Approximate values from a learned model for real and hypothetical materials (not calculations).

Calculations on Ra3Al2(HPO3)6 (R-3) with ML-r2SCAN meta-GGA yield a m_h* of 5.6 mₑ.
With ML-r2SCAN meta-GGA, we obtain for ZnP4O11 (P-1) a m_h* of 8.1 mₑ.
With ML-r2SCAN+U, we obtain for GaSb2O5 (C2/c, no. 15) a m_h* of 2.45 mₑ.
Calculations on In4SnTe4 (indium tin telluride) (I-4, no. 82) with ML-r2SCAN+rVV10 yield a m_h* of 0.64 mₑ.